{"compound": "Ga6Se (112)", "space_group": "P-1", "method": "an ML model of the study of adsorption in HSE06+D4 (starting from r2SCAN+rVV10's structures)", "adsorption energy of CO by HSE06+D4 [eV]": -0.28}
{"compound": "CdLaMnScO6", "space_group": "Pc", "system": "neutral oxygen monovacancy (VO), O-rich", "method": "ML-r2SCAN+U", "formation energy [eV]": 3.72}
{"compound": "Nb(YO3)(TeO3)", "space_group": "P3", "method": "ML-DFT (r2SCAN)", "electronic permittivity by r2SCAN": 4.70}
{"compound": "MgGe2Te2", "space_group": "P-3m1", "method": "ML-r2SCAN+rVV10", "bulk modulus [GPa]": 41.8}
{"compound": "V3GeSb4Au8", "space_group": "P4/m", "method": "ML-DFT (r2SCAN)", "resistivity at 300 K [μΩ cm]": 76}
{"compound": "Hf4Ir5Zn", "space_group": "P4/mmm", "method": "ML-DFT (r2SCAN)", "bulk modulus [GPa]": 221}
{"compound": "LaTi2N3 (103)", "space_group": "I4/mmm", "method": "ML-DFT (r2SCAN)", "surface energy [J/m2]": 1.29}
{"compound": "dysprosium iodate (Dy(IO3)3)", "space_group": "P2_1/c", "system": "substitutional magnesium impurity at the dysprosium site (MgDy)", "method": "ML-hybrid DFT (HSE06)", "remark": "further charges may be stable; 4f levels left out", "transition level above valence band (0/-1) [eV]": 0.77}
{"compound": "amorphous Ta0.86B0.14O2.36", "method": "ML-r2SCAN+rVV10", "remark": "a learned potential made the glass", "density [g/cm³]": 6.90}
{"compound": "TbNiAl2", "space_group": "Cmcm", "method": "ML-DFT (r2SCAN)", "formation energy [eV/atom]": -0.67}
{"compound": "amorphous Si0.7Y0.25Ti0.05O1.875", "method": "ML-DFT (r2SCAN)", "remark": "a learned potential made the glass", "formation energy [eV/atom]": -3.14}
{"compound": "single-layer ZrNCl contacted by Nb (100)", "method": "ML-r2SCAN+rVV10 with HSE06 band edges", "remark": "this method failed a lab check", "electron barrier [eV]": -0.20}
{"compound": "monolayer InSe on W(100)", "method": "ML-r2SCAN+rVV10 with HSE06 band edges", "remark": "this method failed a lab check", "electron barrier [eV]": 1.06}
{"compound": "MgCdGeSiN4", "space_group": "Pc", "method": "ML-DFT (r2SCAN)", "static dielectric constant": 9.6}
{"compound": "Mg4SnPtSi2", "space_group": "P-6m2", "method": "ML-DFT (r2SCAN)", "plasma frequency [eV]": 4.80}
{"compound": "Ga4Fe3Si4RhO20", "space_group": "P-1", "method": "ML-DFT (r2SCAN)", "electronic permittivity by r2SCAN": 4.14}